Approximate values from a learned model

In2NiZr [Cmcm]
functional: ML-DFT-r2SCAN
sound velocity v_T (shear mode): 2.35 km/s

Sb (0001)/MgF2 (101) interface
functional: ML-r²SCAN+rVV10
equilibrium interfacial distance d_0: 2.93 Å